{"compound": "orthorhombic GaNiMg", "space_group": "Imma", "method": "ML-r²SCAN", "plasma energy [eV]": 5.02}
{"compound": "Ca8Ga21CuNi7Ag3", "space_group": "P-4m2", "method": "ML-r²SCAN", "plasma energy [eV]": 4.31}
{"compound": "trigonal Ni7Cu2Zn2Mn", "space_group": "P3m1", "method": "ML-r²SCAN", "plasma energy [eV]": 4.82}
{"compound": "La5AuMg19", "space_group": "I4mm", "method": "ML-r²SCAN", "plasma energy [eV]": 2.41}
{"compound": "monoclinic GaHfO", "space_group": "P21/c", "method": "ML-r²SCAN", "r2SCAN plasma frequency [eV]": 3.67}
{"compound": "SrRhSn4", "space_group": "Cmcm", "method": "ML-r2SCAN+rVV10, from the Fermi surface", "mean plasma energy ħω_p [eV]": 4.27}
{"compound": "hexagonal AuPt3LaB", "space_group": "P6/mmm", "method": "ML-r²SCAN", "plasma energy [eV]": 4.37}
{"compound": "hexagonal Y3NiP2Ga3", "space_group": "P-62m", "method": "ML-r²SCAN", "plasma energy [eV]": 3.06}